These calculated values have been blurred a little, so none is exact.

For Mg migration by the vacancy mechanism in Al (Fm-3m, fcc, on Al's site, paired with a vacancy of Al), approximate r²SCAN gives the solute-vacancy binding energy (positive when binding is favorable) as 0.01 eV.
This section concerns P42/mnm TiO2(100) on Fm-3m RbCl(100), whose valence band step from RbCl to TiO2 in approximate r²SCAN+rVV10 with HSE06 band edges is -1.01 eV.
With exchange and correlation described by approximate r²SCAN+rVV10, the work of separation for a Pt2B(0001)/PtSb(10-11) stack is about 2.49 J/m².
[approximate r²SCAN] The vacancy formation energy (Evf) for vacancy-assisted diffusion of substitutional Pd on Ir sites in fcc Ir (#225) is about 1.6 eV.
Modelling C for Si in plane 4 (site 2, with 2 Ge and 2 Si as neighbours) at a contact of amorphous Ti0.62(Si,Ge)0.38 on Si0.5Ge0.5, sample 1 with approximate r²SCAN (VASP, relaxed), one finds that the shift in the Schottky barrier for electrons is about 0.1 eV.
The approximate HSE value of the pair binding energy for neutral defects (positive means attraction) for W at the In position neighboring Si at the In position in bixbyite In2O3 is about 0.0 eV.
For reference, the approximate r²SCAN Qd for vacancy-assisted diffusion of substitutional Ga on Mo sites in bcc Mo (#229) is 4.61 eV.
Note that the approximate HSE pair binding energy for Fermi energy at the conduction band edge (positive means attraction) for Mg at the Zn position neighboring a Ga antisite on the Zn site in GaInO4Zn (#10, ordered alloy) is about -0.16 eV.
For a Ru (20-23) grain boundary with C at interstitial site 2 and substitutional S at the tight site, the ΔE_seg per defect at the approximate r²SCAN (Ansatz, relaxing) level of theory is about -0.99 eV.
Within approximate HSE, the metastable (0/1-) defect level below the bottom of the conduction band for a native O interstitial neighboring Al at the Zn position in GaInO4Zn (#10, ordered alloy) comes to 1.43 eV.
For Ag migration by the vacancy mechanism in Nb (Im-3m, bcc, on Nb's site, paired with a vacancy of Nb), the highest TS energy among impurity hops at the approximate r²SCAN level of theory is about 1.2 eV.
The approximate PBE0 number for the metastable (0/1-) defect level above the top of the valence band of Ge on Zr's site in monoclinic ZrO2 (P21/c) is 4.74 eV.
For the relative energy (N site in bulk-like GaN vs. main interface site) for interfacial N-site C in the Al0.25Ga0.75N/GaN(0001) heterostructure (sheet concentration of 2.85×10¹⁴ atoms/cm²), the approximate r²SCAN value is about -0.03 eV.
Approximate r²SCAN+rVV10 with HSE06 band edges Schottky barrier height for holes for a film of Pt2Ge3(001) on CdO(100) (remark: this method failed a lab check: a barrier's change between two metals on one substrate): 2.10 eV.
